Predictions of a model fitted to DFT for real and hypothetical materials (not simulated directly).

compound & space group & system & method & result \\
\hline
ZnGaAlTe$_3$S & P1, #1 & - & ML-r2SCAN+rVV10 and r2SCAN & (k_t²)_max 0.32 % \\
ScPd5Zn6 & Immm & - & ML-r2SCAN & LSPR quality factor −ε′/ε″ (λ = 633 nm) 0.57 \\
RbInGeCl6 & P21/c & - & ML-r2SCAN shifted to the HSE06 gap & predicted absorption onset relative to the band gap 0.128 eV \\
PtBe10N2H10Cl4 & C2/m & - & ML-r2SCAN+rVV10 shifted to the HSE06 gap & α$_{dir}$(589 nm) 0.0 per μm \\
La$_4$Fe$_9$Si$_2$Ni$_3$P$_2$ & C2/m, #12 & - & ML-r2SCAN & V/N 16.4 Å^3/atom \\
Ca$_3$In$_2$(AsO$_4$)$_4$ & P2$_1$/c, #14 & - & ML-r2SCAN & electron polaron effective mass 0.71 m_e \\
SrMn(SO4)2 & R-3 & - & ML-r2SCAN+U & vibrational free energy at 100 K 86.7 meV/atom \\
film of trigonal SrMg$_2$Bi$_2$ (0001) on rhombohedral MoS$_2$ (0001) & - & - & ML-r2SCAN+rVV10 & shortest interatomic distance across the interface 2.74 Å \\
Ca$_4$Nb$_2$O$_9$ & P2$_1$/c, #14 & (10$\bar{3}$)-oriented surface & ML-r2SCAN & energy of filled surface states above the top of the valence band 0.63 eV \\
La2Rh4ZnIn3 & P-4m2 & - & ML-r2SCAN & L* 80.0 \\
RbUZrSe$_5$ & Pmma, #51 & - & ML-r2SCAN+rVV10 & elastic constant C$_{66}$ 19.4 GPa \\
Nb$_2$V$_{10}$SbAs & C2/m, #12 & - & ML-r2SCAN & elastic constant C$_{44}$ 74.7 GPa \\
Cs$_3$TaSe$_3$Te & R3m, #160 & - & ML-r2SCAN shifted to the HSE06 gap + spin-orbit coupling & photon energy hν at the 1 per micron onset of direct absorption 2.77 eV \\
Cs$_2$KMnF$_6$ & P1, #1 & - & ML-r2SCAN+U & B/G 2.27 \\
Li3CoF6 & P21/c & - & ML-r2SCAN+U & splitting between the lowest CB and the next like-spin CB 0.01 eV \\
Ta$_3$Mn$_8$In & P3m1, #156 & - & ML-r2SCAN & resistivity–mean free path product along the best axis 32.0 ×10⁻¹⁶ Ω m² \\